# Surrogate-model predictions for materials that may not exist

Within ML-r2SCAN+rVV10, C8H12CoN2O4Te (P-1, triclinic) is found to have a logarithmic volume derivative of the magnetic moment of -0.02.

La2AuAl6Ge4 (R-3m) was studied in ML-r2SCAN, where its maximum Drude plasma frequency equals 4.29 eV.

Within ML-HSE06, potassium hexafluorogermanate (K2GeF6) (P321, trigonal) is found to have a predicted band gap in the presence of spin-orbit coupling of 8.63 eV.

Sc14Nb7Ga14Ni2Ir3 (C2, monoclinic) was studied in ML-r2SCAN, where its K equals 118 GPa.

Ba2SrH9O2F9 (P2/m, monoclinic) was studied in ML-r2SCAN+rVV10, where its Debye-averaged speed of sound equals 2.50 km/s.

Ir2In3 (P-3m1) was studied in ML-r2SCAN, where its ρ × λ (best axis) equals 9.9 ×10⁻¹⁶ Ω m².

Within ML-r2SCAN shifted to the HSE06 gap + SOC, Rb2AgScF6 (Fm-3m, cubic) is found to have a photon energy at which the direct absorption coefficient reaches 10 μm⁻¹ of 7.58 eV.

Within ML-r2SCAN + SOC, IrP3O9 (P-1, triclinic) is found to have a spin-splitting strength α in the conduction band of 0.0000 eV Å.

Within ML-r2SCAN, PbTe5O11 (C2/c, monoclinic) is found to have a ΔE(VB1–VB2) of 0.004 eV.

Within ML-r2SCAN, Sr8In7GaSb8Pd2Pt14 (F-43m, cubic) is found to have an absorption cross section per particle volume (C_abs/V) for a small sphere immersed in water, 700 to 1350 nm of 6.93 μm²/μm³.

Al5As3Se3 (Pmm2, orthorhombic) was studied in ML-r2SCAN, where its max. shear d coefficient equals 4.8 pC/N.

Within ML-r2SCAN, Sr7Cu12Sn6Pd4 (P2/m, monoclinic) is found to have a ρλ along the worst axis of 54 ×10⁻¹⁶ Ω m².

Within ML-r2SCAN, LaTlTeO6 (P-31c, trigonal) is found to have a m*_pol (electron) of 0.80 m_e.

Y3Pd4Mn4 (Immm) was studied in ML-r2SCAN, where its reflectance at a wavelength of 450 nm equals 47.5 %.

Within ML-r2SCAN+U, Ca4BeAg3HO10 (P-1, triclinic) is found to have a B/G ratio of 2.48.

Within ML-r2SCAN+rVV10, KTl8YTe6 (I4/m, tetragonal) is found to have an electron effective mass in the ab plane of 0.33 m_e.